Task: estimate the ML-r²SCAN+rVV10 result for the orthorhombic Cs2Se3 (010)/tetragonal AgAlS2 (101) interface.
Answer: interfacial dipole -2.42 eV